# Properties predicted by machine learning for known or invented materials

ML-r²SCAN run on a-Y31.2Hf7.3O61.5 (remark: a learned potential made the glass) finished: total dielectric constant (electronic + ionic) = 18.9
ML-r²SCAN run on a-Nb18.6Si14.6O49.5N17.4 (remark: a learned potential made the glass) finished: total dielectric constant (electronic + ionic) = 14.1
ML-r²SCAN run on amorphous Al36Te29Ti18Hf17 oxide (remark: a learned potential made the glass) finished: total dielectric constant (electronic + ionic) = 15.2
ML-r²SCAN run on a-Si23Al7.1B5.3O64.6 (remark: a learned potential made the glass) finished: total dielectric constant (electronic + ionic) = 4.20
ML-r²SCAN run on a-Ta19.1Si8.1Nb1.5Ti1.2O70.1 (remark: a learned potential made the glass) finished: total dielectric constant (electronic + ionic) = 13.1
ML-r²SCAN run on amorphous Ge29As5Te41Se25 (remark: a learned potential made the glass) finished: total dielectric constant (electronic + ionic) = 17.6
ML-r²SCAN run on a-Ti22.1Y13.5O64.4 (remark: a learned potential made the glass) finished: total dielectric constant (electronic + ionic) = 25.3
ML-r²SCAN run on a-La26.9K14.9Mg8O39.2N11 (remark: a learned potential made the glass) finished: total dielectric constant (electronic + ionic) = 20.6